Calculated results with some random noise added

When a defect pair of substitutional magnesium on the aluminum site and substitutional yttrium on the aluminum site in α-Al2O3 [R-3c] is calculated with approximate DFT-HSE06, the transition level above valence band (0/-1) is 1.21 eV.